Machine-learning estimates, not calculations

1. α-quartz SiO2, C_O-Fe_Si complex: estimated HSE06 (remark: shallow levels aren't counted) ε(-2/-3) − E_V 6.41 eV
2. monoclinic HfO2 (P21/c), nearest-neighbour pair of Si at a site normally held by O and an extra H atom between lattice sites: ML-predicted HSE06 (remark: shallow levels aren't counted) position of the +1/-1 level above the VBM 3.16 eV
3. zinc-blende GaAs, substitutional Al on the Ga sublattice paired with a Si atom occupying an As site: estimated HSE06 (remark: shallow levels aren't counted) transition level above valence band (0/-1) 0.01 eV
4. 4H-SiC (P63mc), substitutional N on the Si site immediately neighbouring substitutional Se on the C site: ML-predicted HSE06 (remark: shallow levels aren't counted) transition level for +2/+1 relative to the VBM 0.8 eV